ML-r2SCAN+rVV10 with HSE06 band edges gives a P6₃mc AlN(10-10)/P4₁2₁2 TeO₂(110) stack a valence offset (film less substrate) of 0.08 eV. ML-r2SCAN+rVV10 with HSE06 band edges predicts that a Fm-3m Li₂S(111)/Fm-3m K₂PdCl₆(111) stack has a valence offset (film less substrate) of 1.31 eV. ML-r2SCAN+rVV10 with HSE06 band edges predicts that a F-43m SiGe(110)/F-43m CuBr(110) stack has a valence offset (film less substrate) of 0.96 eV. ML-r2SCAN+rVV10 with HSE06 band edges gives a P4/nmm WO₃(001)/C2/m As₂Te₃(001) stack a valence offset (film less substrate) of -2.32 eV. ML-r2SCAN+rVV10 with HSE06 band edges gives a Pnma CaSnO₃(010)/P6₃/mmc MoTe₂(0001) stack a valence offset (film less substrate) of -1.80 eV. ML-r2SCAN+rVV10 with HSE06 band edges gives an Amm2 BaTiO₃(010)/R-3m AgScO₂(01-12) stack a valence offset (film less substrate) of -1.50 eV. ML-r2SCAN+rVV10 with HSE06 band edges predicts that a Fm-3m ThO₂(111)/F-43m InP(111)B stack has a valence offset (film less substrate) of -2.44 eV. ML-r2SCAN+rVV10 with HSE06 band edges gives a P-3m1 SrZn₂As₂(0001)/R-3m AgScO₂(0001) stack a valence offset (film less substrate) of 1.15 eV. ML-r2SCAN+rVV10 with HSE06 band edges gives Cmc21 Bi2SiO5(110) on P-43m Cu3VSe4(100) a valence offset (film less substrate) of -1.30 eV. ML-r2SCAN+rVV10 with HSE06 band edges predicts that a Fd-3m Si(100)/P6₃mc ZnS(10-10) [4H polytype] stack has a valence offset (film less substrate) of 1.68 eV. ML-r2SCAN+rVV10 with HSE06 band edges gives a P4₂/mnm GeO₂(110)/I-42m Cu₂CdGeTe₄(110) stack a valence offset (film less substrate) of -3.18 eV. ML-r2SCAN+rVV10 with HSE06 band edges predicts that Fm-3m Rb2TeCl6(100) on Fd-3m Si(111) has a valence offset (film less substrate) of -1.43 eV. ML-r2SCAN+rVV10 with HSE06 band edges gives a R-3m Ba₃Nb₂O₈(01-15)/I-42d CuGaSe₂(110) stack a valence offset (film less substrate) of -3.24 eV. ML-r2SCAN+rVV10 with HSE06 band edges gives a Pnnm FeSe₂(010)/P3₂21 SiO₂(10-10) stack a valence offset (film less substrate) of 3.58 eV. ML-r2SCAN+rVV10 with HSE06 band edges gives a C2/c Bi₂Se₃O₁₀(100)/Fd-3m La₂Zr₂O₇(110) stack a valence offset (film less substrate) of -0.78 eV. ML-r2SCAN+rVV10 with HSE06 band edges predicts that an I-4 BPO₄(100)/Cmc2₁ HfGeTe₄(010) stack has a valence offset (film less substrate) of -6.90 eV. ML-r2SCAN+rVV10 with HSE06 band edges gives R32 Ga7Te10(01-12) on P3221 SiO2(10-11), fit 2 a valence offset (film less substrate) of 4.26 eV. ML-r2SCAN+rVV10 with HSE06 band edges predicts that a P6₃/mmc CuScO₂(11-20)/Fm-3m CeO₂(110) stack has a valence offset (film less substrate) of 1.80 eV. ML-r2SCAN+rVV10 with HSE06 band edges predicts that a Pnma CaZrO₃(001)/Pmc2₁ ScAlN₂(110) [wurtzite (10-10)] stack, coincidence cell 2 has a valence offset (film less substrate) of -1.89 eV. ML-r2SCAN+rVV10 with HSE06 band edges predicts that a R-3m Ba₂NF(10-14)/Pnma SrGd₂O₄(001) stack, coincidence cell 2 (remark: 4f levels left out) has a valence offset (film less substrate) of 2.39 eV. ML-r2SCAN+rVV10 with HSE06 band edges gives a Pna2₁ ZnGeN₂(010)/Cmcm InVO₄(011) stack a valence offset (film less substrate) of 1.62 eV. ML-r2SCAN+rVV10 with HSE06 band edges predicts that Pmc21 AlGaN2(010) [wurtzite (10-10)] on Pm-3m ScF3(100) has a valence offset (film less substrate) of 3.87 eV. ML-r2SCAN+rVV10 with HSE06 band edges predicts that a P-3m1 MgCl₂(0001)/Pnnm RuP₂(001) stack has a valence offset (film less substrate) of -4.03 eV. ML-r2SCAN+rVV10 with HSE06 band edges gives P63/mmc MoS2(0001) on I4122 CdAs2(110) a valence offset (film less substrate) of -0.81 eV. ML-r2SCAN+rVV10 with HSE06 band edges gives a Fm-3m NaF(100)/F-43m GaP(100) stack, coincidence cell 2 a valence offset (film less substrate) of -5.22 eV. ML-r2SCAN+rVV10 with HSE06 band edges gives a Fm-3m K₂SiF₆(110)/Pm-3m BaSnO₃(110) stack, coincidence cell 2 a valence offset (film less substrate) of -3.45 eV. ML-r2SCAN+rVV10 with HSE06 band edges gives a P-4m2 AlInAs₂(100) [zincblende (110)]/Pbam PbZrO₃(001) stack a valence offset (film less substrate) of 2.40 eV. ML-r2SCAN+rVV10 with HSE06 band edges gives P4/nmm LaOF(101) on I-42d CuGaS2(110) a valence offset (film less substrate) of -2.29 eV. ML-r2SCAN+rVV10 with HSE06 band edges gives a Fm-3m Ba₂MgWO₆(100)/Fd-3m Si(100) stack, coincidence cell 2 a valence offset (film less substrate) of -3.11 eV. ML-r2SCAN+rVV10 with HSE06 band edges gives Fm-3m AgBr(100) on Fd-3m La2Zr2O7(110) a valence offset (film less substrate) of 1.61 eV. ML-r2SCAN+rVV10 with HSE06 band edges gives R-3 CaSnF6(01-12) on P63mc ZnO(0001)B, fit 3 a valence offset (film less substrate) of -3.66 eV. ML-r2SCAN+rVV10 with HSE06 band edges predicts that a Fm-3m RbI(100)/R-3m MgCN₂(01-12) stack has a valence offset (film less substrate) of -0.02 eV.